Estimates, from a fitted model

Table. ML-estimated fundamental band gap [eV].
SnTe2PdS8 is 1.3
K0.15Rb0.85GaO2 is 4.7
GdSbO3 is 3.2
BiGaGd4S9 is 2.1
ZnSmRbSe3 is 2.5
Er2YClO4 is 5.6
Ce0.95La0.05FS is 2.1
Sn3Nd2Na2O10 is 4.1